Learned estimates of DFT results:

Within ML-DFT-r2SCAN, the (11-20) surface of SrGeWO6 in P312 (from the bulk band edges) is found to have a CBM depth below vacuum of 4.78 eV.